formula  symmetry  system  method  remark  result
Cs2CS3  C2/c  (101) slab  ML-r2SCAN+rVV10  -  surface energy 0.23 J m⁻²
hexagonal TaSi2 (10-11) on cubic RbI (100)  -  -  ML-r2SCAN+rVV10 with HSE06 band edges  this method failed a lab check  Ec − EF at the interface 2.06 eV
melt-quenched amorphous Si0.63B0.22La0.15O0.575N0.827  -  -  ML-r2SCAN with HSE06's shift  a learned potential made the glass; this method failed a lab check  predicted Tauc gap 4.60 eV
NiZnAl4  P4/nbm  (112) slab  ML-r2SCAN  -  electron work function 4.30 eV